A machine-learned model estimated all of the following values to approximate the stated functional; they are not calculations or measurements. Some random noise has been added.

For a gallium–sulfur defect pair (Ga_Si–Sᵢ) in zinc-blende SiGe (an ordered alloy), we find the ML-DFT-HSE06 E_bind for neutral pair from neutral constituents (energy released on pairing) to be 0.6 eV.
For the pair binding energy for neutral defects (energy released on pairing) of Te on O's site next to interstitial Na in hexagonal La2O3 (P-3m1), ML-DFT-HSE06 yields 0.28 eV.
ML-DFT-HSE06 predicts the binding energy (positive if they attract) (between neutral defects) for a pair made of O at an interstitial site and Sb at the Se position in 2H-tungsten diselenide to be about -0.19 eV.
Applied to the (Sn_Ge + Wᵢ) complex in zinc-blende Si₀.₅Ge₀.₅ (an ordered alloy), ML-DFT-HSE06 gives the complex binding energy (positive means attraction) for neutral pair from neutral constituents as 0.4 eV.
